Surrogate-model predictions

cuprite Cu2O, La_Cu-Re_Cu complex; ML-HSE06; binding energy (positive if they attract) (between neutral defects) 0.46 eV